Estimates for ideal, clean interfaces

cobalt distannide (101) with a hafnium nitride (100) overlayer by ML-predicted r2SCAN+rVV10 → interface separation energy 1.85 J m⁻²
neodymium metaborate (10-1) with a Co2MnGe(100) overlayer by ML-predicted r2SCAN+rVV10 (remark: this method failed a lab check: work of separation) → interface separation energy 1.05 J m⁻²
gadolinium stannate (110) with a beryllium selenide (110) overlayer by ML-predicted r2SCAN+rVV10 → interface separation energy 1.04 J m⁻²
scandium monosulfide (100) with a SrMg(110) overlayer by ML-predicted r2SCAN+rVV10 → interface separation energy 0.84 J m⁻²
Hf2Ge(112) with an YPt2(111) overlayer by ML-predicted r2SCAN+rVV10 → interface separation energy 4.31 J m⁻²
Fm-3m PrH2(110) on Pm-3m Ti3AlN(110) by ML-predicted r2SCAN+rVV10 → interface separation energy 2.56 J m⁻²
Fd-3m LiGa(111) on P63/mmc Hf(0001) by ML-predicted r2SCAN+rVV10 → interface separation energy 2.08 J m⁻²
Pnma SrCaSi(001) on P63/mmc WS2(0001) by ML-predicted r2SCAN+rVV10 → interface separation energy 0.75 J m⁻²
boron arsenide (110) with a β-Co(110) overlayer by ML-predicted r2SCAN+rVV10 (remark: this method failed a lab check: work of separation) → interface separation energy 3.26 J m⁻²
dinickel silicide (101) with a NbIr(100) overlayer by ML-predicted r2SCAN+rVV10 → interface separation energy 4.73 J m⁻²
Cmcm Sr2Ta2O7(010) on Pnma LaFeO3(100) by ML-predicted r2SCAN+rVV10 → interface separation energy 1.2 J m⁻²
Ta2Se(001) with a dizirconium silicide (101) overlayer by ML-predicted r2SCAN+rVV10 → interface separation energy 1.3 J m⁻²
dimolybdenum nitride (001) with a praseodymium hexaboride (111) overlayer by ML-predicted r2SCAN+rVV10 → interface separation energy 2.38 J m⁻²
dizirconium silicide (101) with a tungsten carbide (11-20) overlayer by ML-predicted r2SCAN+rVV10 → interface separation energy 3.91 J m⁻²
silicon disulfide (010) with a rhombohedral lanthanum aluminate (01-12) overlayer by ML-predicted r2SCAN+rVV10 → interface separation energy 0.32 J m⁻²
tantalum nitride (10-10) [P-6m2] with a ThNi2(0001) overlayer by ML-predicted r2SCAN+rVV10 → interface separation energy 2.9 J m⁻²
Ir(111) on MoN(10−11) (δ-MoN structure) by ML-predicted r2SCAN+rVV10 (remark: this method has passed no lab check, and failed one on pairs that react) → work of interfacial separation per unit area 4.12 J m⁻²
calcium(001) on a lanthanum indate (100) substrate by ML-predicted r2SCAN+rVV10 (remark: this method failed a lab check: a work of adhesion's change between two substrates) → work of interfacial separation per unit area 2.14 J m⁻²
zinc tin phosphide (100) with a magnesium(0001) overlayer by ML-predicted r2SCAN+rVV10 (remark: this method failed a lab check: work of separation) → interface separation energy 1.05 J m⁻²
V3Sn(100) with a VIr3(100) overlayer by ML-predicted r2SCAN+rVV10 → interface separation energy 5.39 J m⁻²
SmSF(001) with an indium bismuthide (001) overlayer by ML-predicted r2SCAN+rVV10 (remark: this method failed a lab check: work of separation) → interface separation energy 0.25 J m⁻²
Pm-3m LaZn(100) on Fm-3m Cu(110) by ML-predicted r2SCAN+rVV10 → interface separation energy 3.21 J m⁻²
iron monosilicide (110) with a thorium(IV) phosphide (110) overlayer by ML-predicted r2SCAN+rVV10 → interface separation energy 2.74 J m⁻²
disilicon dinitride oxide (110) with a titanium disilicide (001) [Fddd] overlayer by ML-predicted r2SCAN+rVV10 (remark: this method failed a lab check: work of separation) → interface separation energy 2.06 J m⁻²